# Learned estimates of DFT results (not first-principles results)

ML-DFT-r2SCAN gives amorphous Zn oxynitride with 25% N (remark: a learned potential made the glass) a dielectric constant κ (static) of 13.3. ML-DFT-r2SCAN predicts that amorphous Mg₀.₆₂Al₀.₃₈O₁.₁₉ (remark: a learned potential made the glass) has a dielectric constant κ (static) of 9.4. ML-DFT-r2SCAN gives amorphous Sr₀.₃₇Al₀.₂₈Hf₀.₂₂Sc₀.₁₃O₁.₄₂ (remark: a learned potential made the glass) a dielectric constant κ (static) of 13.3. ML-DFT-r2SCAN predicts that amorphous B61La35P4 oxide (remark: a learned potential made the glass) has a dielectric constant κ (static) of 11.4. ML-DFT-r2SCAN gives amorphous Ti₀.₄₈Ta₀.₃₉Bi₀.₁₃O₂.₁₃ (remark: a learned potential made the glass) a dielectric constant κ (static) of 25.6. ML-DFT-r2SCAN predicts that amorphous Si₀.₄₂Bi₀.₃₂Pb₀.₂₆O₁.₅₈ (remark: a learned potential made the glass) has a dielectric constant κ (static) of 14.8. ML-DFT-r2SCAN gives amorphous Ge47As12Sb17Se24 (remark: a learned potential made the glass) a dielectric constant κ (static) of 25.0. ML-DFT-r2SCAN predicts that amorphous Sn₀.₆₃Ti₀.₃₇Ox (remark: a learned potential made the glass) has a dielectric constant κ (static) of 17.9. ML-DFT-r2SCAN predicts that amorphous Zn₀.₄₆Ga₀.₂₃Sn₀.₁₇Si₀.₁₄O₁.₄₂ (remark: a learned potential made the glass) has a dielectric constant κ (static) of 11.6. ML-DFT-r2SCAN predicts that amorphous silicon zirconium oxynitride (Zr/(Si+Zr) = 0.21, N/(N+O) = 0.45) (remark: a learned potential made the glass) has a dielectric constant κ (static) of 9.0. ML-DFT-r2SCAN predicts that amorphous Al₀.₅₂Bi₀.₂₉Ta₀.₁₂Hf₀.₀₇O₁.₆₆ (remark: a learned potential made the glass) has a dielectric constant κ (static) of 15.9. ML-DFT-r2SCAN predicts that amorphous Si₀.₈₉Ge₀.₀₇B₀.₀₄O₁.₉₈ (remark: a learned potential made the glass) has a dielectric constant κ (static) of 3.83. ML-DFT-r2SCAN gives amorphous Ti₀.₃₆Pb₀.₃Lu₀.₁₉Nb₀.₁₅O₁.₆₈ (remark: a learned potential made the glass) a dielectric constant κ (static) of 23.2. ML-DFT-r2SCAN gives amorphous Nb₀.₈Hf₀.₁Ga₀.₀₈Ta₀.₀₂O₂.₃₇ (remark: a learned potential made the glass) a dielectric constant κ (static) of 21.0. ML-DFT-r2SCAN predicts that amorphous Ti₀.₅₄Si₀.₃₇P₀.₀₉O₂.₀₄ (remark: a learned potential made the glass) has a dielectric constant κ (static) of 10.6. ML-DFT-r2SCAN predicts that amorphous Al₀.₃₈Zr₀.₃₃Si₀.₂₉O₁.₈₁ (remark: a learned potential made the glass) has a dielectric constant κ (static) of 10.6. ML-DFT-r2SCAN gives amorphous Ta₀.₄₉Sc₀.₄₁Ba₀.₁O₁.₉₄ (remark: a learned potential made the glass) a dielectric constant κ (static) of 18.8. ML-DFT-r2SCAN predicts that amorphous As36Si28S36 (remark: a learned potential made the glass) has a dielectric constant κ (static) of 7.7. ML-DFT-r2SCAN gives amorphous silicon boron oxynitride (B/(Si+B) = 0.3, N/(N+O) = 0.05) (remark: a learned potential made the glass) a dielectric constant κ (static) of 3.78. ML-DFT-r2SCAN gives amorphous Al₀.₈₂La₀.₁₈Ox (remark: a learned potential made the glass) a dielectric constant κ (static) of 11.7. ML-DFT-r2SCAN gives amorphous Te₀.₆₂Ge₀.₂₁S₀.₁₇ (remark: a learned potential made the glass) a dielectric constant κ (static) of 21.9. ML-DFT-r2SCAN predicts that amorphous lanthanum aluminum strontium oxynitride (Al/(La+Al+Sr) = 0.21, Sr/(La+Al+Sr) = 0.13, N/(N+O) = 0.16) (remark: a learned potential made the glass) has a dielectric constant κ (static) of 22.6. ML-DFT-r2SCAN predicts that amorphous Al₀.₄Si₀.₄P₀.₂O₁.₉ (remark: a learned potential made the glass) has a dielectric constant κ (static) of 4.76. ML-DFT-r2SCAN gives amorphous S43Ge29Se28 (remark: a learned potential made the glass) a dielectric constant κ (static) of 6.55.